Calculated results with some random noise added

compound, space group, system, theory, result
polar orthorhombic HfO2, -, substitutional Si on the Hf sublattice paired with Si at a Hf site, approximate HSE06, energy gain upon Si_Hf(0) + Si_Hf(0) → Si_Hf–Si_Hf(0) 1.01 eV
4H-SiC, -, V_C defect in the first coordination shell of one Mg atom in place of a host Si atom, approximate HSE06, complex binding energy for total charge 0 2.91 eV
wurtzite GaN, P63mc, 1NN complex of the Mg_Ga substitutional defect with substitutional F on the N site, approximate HSE06, neutral binding energy 3.63 eV
β-Ga2O3, -, F_O-Zn_Ga pair, approximate HSE06, binding energy with the Fermi level at the conduction band's bottom 1.24 eV
wurtzite ZnO, -, Zn_i defect next to Cu at a site normally held by Zn, approximate HSE06, neutral complex dissociation energy 2.58 eV
α-quartz SiO2, -, Zr-on-Si substitution and a single Zr atom replacing Si on neighbouring sites, approximate HSE06, energy gain upon Zr_Si(0) + Zr_Si(0) → Zr_Si–Zr_Si(0) -0.06 eV
InGaZnO4, P2/m, "Li at a Zn site next to a H_i interstitial, an ordered alloy", approximate HSE06, pair binding energy at total charge 0 1.24 eV
diamond-cubic Ge, Fd-3m, nearest-neighbor pair of interstitial oxygen and bismuth on the germanium site, approximate HSE06, binding energy for all-neutral constituents -0.02 eV